Surrogate-model predictions

Calculations on Fm-3m Rh(100) on Pbam Bi2Al4O9(010) with ML-r2SCAN+rVV10 (remark: this method failed a lab check: work of separation) yield a work of separation (WoS) of 0.77 J/m2. Calculations on Pm-3m Pd3Sn(100) on Pm-3m ErMg(100) with ML-r2SCAN+rVV10 yield a work of separation (WoS) of 4.07 J/m2. Calculations on a Cu3Au(111)/anti-anatase-type Mo2N(100) stack with ML-r2SCAN+rVV10 (remark: this method has passed no lab check, and failed one on pairs that react) yield an interfacial cleavage energy of 2.94 J/m2. With ML-r2SCAN+rVV10, we obtain for a film of cubic ZrO2(110) on cubic ZnAl2S4(110) a work of separation (WoS) of 0.87 J/m2. With ML-r2SCAN+rVV10, we obtain for P4/nmm ZrSiSe(001) on P42/mnm IrO2(100) a work of separation (WoS) of 0.88 J/m2. With ML-r2SCAN+rVV10, we obtain for Fm-3m Au(110) on Im-3m V(110) a work of separation (WoS) of 3.97 J/m2. With ML-r2SCAN+rVV10, we obtain for a V(110)/Ta-terminated aluminium diboride-type TaB2(0001) stack (remark: this method has passed no lab check, and failed one on pairs that react) an interfacial cleavage energy of 5.51 J/m2. With ML-r2SCAN+rVV10, we obtain for Fm-3m Ni(100) on F-43m GaN(100) (remark: this method failed a lab check: work of separation) a work of separation (WoS) of 4.36 J/m2.